Formula	Theory	Dens. [g/cm3]
melt-quenched amorphous SiScOxNy (Si:Sc = 98:2, O:N = 67:33)	an ML model of a learned potential	2.58
amorphous S50La29Ta21 oxynitride with 11% N	an ML model of a learned potential	4.94
amorphous As77La23 oxynitride with 14% N	an ML model of a learned potential	4.56
Si₀.₇₄La₀.₁₅Ta₀.₁₁Ox glass	an ML model of a learned potential	3.36
melt-quenched amorphous Ge0.13Si0.06Sb0.25Se0.56	an ML model of a learned potential	4.66
melt-quenched amorphous Ge0.32Sb0.1Te0.3Se0.28	an ML model of a learned potential	5.08
melt-quenched amorphous SiTaAlYOxNy (Si:Ta:Al:Y = 44:34:15:7, O:N = 83:17)	an ML model of a learned potential	4.59
melt-quenched amorphous Al0.63La0.25Ta0.06Si0.06O1.59	an ML model of a learned potential	4.33
melt-quenched amorphous Ga0.17Si0.22Te0.12Se0.49	an ML model of a learned potential	3.88
melt-quenched amorphous As0.15Sb0.37Se0.48	an ML model of a learned potential	5.15
melt-quenched amorphous Ge0.19As0.27Sb0.2S0.34	an ML model of a learned potential	4.25
melt-quenched amorphous Si0.52Ta0.4Mg0.08O2.12	an ML model of a learned potential	4.29
melt-quenched amorphous SiAlOxNy (Si:Al = 75:25, O:N = 84:16)	an ML model of a learned potential	2.49
amorphous Ge21Sb8Se71	an ML model of a learned potential	4.20
melt-quenched amorphous Ga0.06As0.5Te0.24Se0.2	an ML model of a learned potential	4.87
amorphous As53Al47 oxynitride with 11% N	an ML model of a learned potential	3.52